ML-r²SCAN, quasi-harmonic to first order predicts that Ti4Bi3 (I-43d) has an average linear CTE at room temperature (r2SCAN) of 13 ppm/°C.
ML-r²SCAN gives Sc5Si (#166) a formation energy per atom of -0.2 eV atom⁻¹.
ML-r²SCAN+rVV10 gives C18H16Cl2N4Mn (P-1) a hole eff. mass of 24 m₀.
ML-r²SCAN+rVV10 gives ordered RbBr0.5Cl2.5 (#166) an estimated bandgap energy of 2.5 eV.
ML-HSE06 with spin–orbit coupling gives the Al0.3125Ga0.6875As0.25Sb0.75/In0.75Al0.25As0.25P0.75 heterojunction on InP(001) (remark: this method failed a lab check) a conduction-band edge of In0.75Al0.25As0.25P0.75 above that of Al0.3125Ga0.6875As0.25Sb0.75 of -0.4 eV.
ML-r²SCAN gives amorphous In44Zn43Sn13 oxide (remark: a learned potential made the glass) a zero-frequency dielectric constant of 15.
ML-r²SCAN predicts that Li6NaSn2(100) (#58) has a work function φ of 2.8 eV.
ML-r²SCAN with HSE06 band edges gives 6H-SiC(000-1) covered by Y5Ge3 (remark: this method failed a lab check) an Ec − EF at the interface of 1.8 eV.
ML-HSE06 gives the Cl_O defect in CO3Zn (#167) (remark: further charges may be stable) a (0/+) level relative to the valence band maximum of 4.3 eV.
ML-r²SCAN gives Al7Ge3N13Se3 (#173) an ion-clamped dielectric constant (r²SCAN) of 5.0.
ML-r²SCAN+rVV10 predicts that PdS(001) [P4_2/m] on a SnO(001) [P4/nmm] substrate (remark: this method failed a lab check) has a work of separation per unit area of 0.9 J/m2.
ML-r²SCAN gives Ga4Mg3O12Sr3 (#36) an estimated bandgap energy of 3.8 eV.